Machine-learning estimates for real and hypothetical materials (not calculations)

Nb$_2$B$_3$(010) on a La$_2$GeI$_2$(0001) substrate by ML-r2SCAN+rVV10 with HSE06 band edges (remark: this method failed a lab check) → hole barrier 0.80 eV
CuAl$_2$(110) on an YInO$_3$(11$\bar{2}$0) substrate by ML-r2SCAN+rVV10 with HSE06 band edges (remark: this method failed a lab check) → hole barrier 3.56 eV
hexagonal La(0001) on a CeO$_2$(111) substrate by ML-r2SCAN+rVV10 with HSE06 band edges (remark: this method failed a lab check) → hole barrier 2.79 eV
W$_2$B(001) on a CrN(100) substrate by ML-r2SCAN+rVV10 with HSE06 band edges (remark: this method failed a lab check) → hole barrier 1.25 eV
Al(100) on a LiBr(100) substrate by ML-r2SCAN+rVV10 with HSE06 band edges (remark: this method failed a lab check) → hole barrier 2.91 eV
Fe$_2$B(101) on a LiCl(100) substrate by ML-r2SCAN+rVV10 with HSE06 band edges (remark: this method failed a lab check) → hole barrier 4.34 eV
Cmcm Fe3Al2Si4(001) on R-3m RbSmS2(10-14) by ML-r2SCAN+rVV10 with HSE06 band edges (remark: this method failed a lab check; 4f levels left out) → hole barrier 2.49 eV
Ti$_2$O(0001) on an AlGaN$_2$(100) [wurtzite (11-20)] substrate by ML-r2SCAN+rVV10 with HSE06 band edges (remark: this method failed a lab check) → hole barrier 3.01 eV
VN(100) on a Sr$_2$B$_2$O$_5$(001) substrate by ML-r2SCAN+rVV10 with HSE06 band edges (remark: this method failed a lab check) → hole barrier 4.35 eV
Pm-3m FeRh(110) on F-43m CdTe(110) by ML-r2SCAN+rVV10 with HSE06 band edges (remark: this method failed a lab check) → hole barrier 1.41 eV
CuAu$_3$(100) on a cubic GaN(100) substrate by ML-r2SCAN+rVV10 with HSE06 band edges (remark: this method failed a lab check) → hole barrier 1.92 eV
NiSb(10$\bar{1}$0) on a Si(111) substrate by ML-r2SCAN+rVV10 with HSE06 band edges (remark: this method failed a lab check) → hole barrier 0.46 eV
Im-3m Cr(111) on Fm-3m CaO(100) by ML-r2SCAN+rVV10 with HSE06 band edges (remark: this method failed a lab check) → hole barrier 4.02 eV
NbGe$_2$(0001) on a CaO(100) substrate by ML-r2SCAN+rVV10 with HSE06 band edges (remark: this method failed a lab check) → hole barrier 3.35 eV
Fm-3m TaN(100) on I41/amd HfSiO4(100) by ML-r2SCAN+rVV10 with HSE06 band edges (remark: this method failed a lab check) → hole barrier 5.44 eV
P63/mmc AuSn(0001) on Pc Ag2ZnSiS4(010) by ML-r2SCAN+rVV10 with HSE06 band edges (remark: this method failed a lab check) → hole barrier 1.55 eV
Ti$_5$Se$_4$(110) on a CdF$_2$(110) substrate, lattice match 2 by ML-r2SCAN+rVV10 with HSE06 band edges (remark: this method failed a lab check) → hole barrier 5.15 eV
FePt(001) on a PdS$_2$(001) substrate by ML-r2SCAN+rVV10 with HSE06 band edges (remark: this method failed a lab check) → hole barrier 0.50 eV
Mo(110) on a MgPdF$_6$(21$\bar{3}$$\bar{2}$) substrate, lattice match 2 by ML-r2SCAN+rVV10 with HSE06 band edges (remark: this method failed a lab check) → hole barrier 3.42 eV
P42/mnm IrO2(100) on Fm-3m SrSe(100) by ML-r2SCAN+rVV10 with HSE06 band edges (remark: this method failed a lab check) → hole barrier 1.11 eV
Ni$_2$Si(001) on an AlAs(110) substrate by ML-r2SCAN+rVV10 with HSE06 band edges (remark: this method failed a lab check) → hole barrier 1.07 eV
MoC(11$\bar{2}$0) on a Bi$_2$Te$_2$Se(0001) substrate by ML-r2SCAN+rVV10 with HSE06 band edges (remark: this method failed a lab check) → hole barrier 1.00 eV
WSi$_2$(001) on a hexagonal CdS(10$\bar{1}$0) substrate by ML-r2SCAN+rVV10 with HSE06 band edges (remark: this method failed a lab check) → hole barrier 1.91 eV
Ni$_2$Si(100) on a LaOCl(001) substrate by ML-r2SCAN+rVV10 with HSE06 band edges (remark: this method failed a lab check) → hole barrier 3.92 eV